These calculated values have been blurred a little, so none is exact

c-Si, 1NN complex of one Co atom in an interstitial position with substitutional C on the Si site / approximate HSE06 / complex binding energy with E_F at the conduction band's bottom: 0.26 eV